Learned estimates of DFT results for real and hypothetical materials (not first-principles results)

We ran ML-HSE06 hybrid DFT on TlBa2SbO6 (space group P21/c) and found that its estimated energy gap is 1.67 eV.
We ran ML-HSE06 hybrid DFT on monoclinic IrLa3Ge3 (space group C2/m) and found that its estimated energy gap is 0.00 eV.
When Sc2Pb2AsP3 (space group C2) is calculated with ML-HSE06 hybrid DFT, the estimated energy gap is 0.00 eV.
When orthorhombic B2HRhN4O2 (space group P2_12_12_1) is calculated with ML-HSE06 hybrid DFT, the estimated energy gap is 2.89 eV.
When monoclinic RuCoBaO6 (space group P2_1) is calculated with ML-HSE06 hybrid DFT, the estimated energy gap is 1.33 eV.
When Cd30TiSe32 (space group P-43m) is calculated with ML-HSE06 hybrid DFT, the estimated energy gap is 1.58 eV.
We ran ML-HSE06 hybrid DFT on orthorhombic PtCo3Y2As4 (space group Pnma) and found that its estimated energy gap is 0.00 eV.
When K2Zn(SO4)2·6H2O (space group P21/c) is calculated with ML-HSE06 hybrid DFT, the estimated energy gap is 6.91 eV.
We ran ML-HSE06 hybrid DFT on monoclinic BrOCl (space group P2_1/c) and found that its estimated energy gap is 2.72 eV.
When trigonal SnInAsSe (space group P3m1) is calculated with ML-DD-RSH-CAM with spin-orbit coupling, the estimated energy gap is 0.62 eV.
We ran ML-HSE06 hybrid DFT on LiAgSnBr6 (space group P312) and found that its estimated energy gap is 1.86 eV.
When orthorhombic Hg2TeO3 (space group Pma2) is calculated with ML-G0W0 with spin-orbit coupling, the estimated energy gap is 3.27 eV.
When monoclinic C6H11F3O2 (space group P2_1) is calculated with ML-HSE06 hybrid DFT, the estimated energy gap is 7.79 eV.
We ran ML-HSE06 hybrid DFT on La2ScCrS6 (space group P21/c) and found that its estimated energy gap is 2.12 eV.
When GeAs4Te7 (space group P-3m1) is calculated with ML-HSE06 hybrid DFT, the estimated energy gap is 0.47 eV.
We ran ML-DD-RSH-CAM with spin-orbit coupling on SrRuTaO6 (space group F-43m) and found that its estimated energy gap is 2.29 eV.
We ran ML-HSE06 hybrid DFT on Sr2ZnSi2Bi3 (space group P-6c2) and found that its estimated energy gap is 0.00 eV.
We ran ML-HSE06 hybrid DFT on monoclinic C28H18Br4MnF2N2O2 (space group C2) and found that its estimated energy gap is 2.95 eV.
When orthorhombic ordered K0.5Rb1.5Ba3I6Br2 (space group Amm2) is calculated with ML-HSE06 hybrid DFT, the estimated energy gap is 4.63 eV.
When RbTaNb2V2O11 (space group P21212) is calculated with ML-HSE06 hybrid DFT, the estimated energy gap is 2.25 eV.
We ran ML-HSE06 hybrid DFT on Cs24Rb2In33TeI9 (space group C2) and found that its estimated energy gap is 0.60 eV.
When tetragonal ZrS (space group I4_1md) is calculated with ML-HSE06 hybrid DFT, the estimated energy gap is 0.04 eV.
When rhombohedral Co9Y2Ba (space group R-3m) is calculated with ML-HSE06 hybrid DFT, the estimated energy gap is 0.00 eV.
We ran ML-HSE06 hybrid DFT on monoclinic MoZnO4 (space group P2_1/c) and found that its estimated energy gap is 4.86 eV.